Estimates from a network trained on simulations for possibly hypothetical materials (not first-principles results).

[ML-r2SCAN+rVV10 with HSE06 band edges] C40 TaGe2(10-10)/cubic NaCl(100) stack (remark: this method failed a lab check): Schottky barrier Φn = 1.85 eV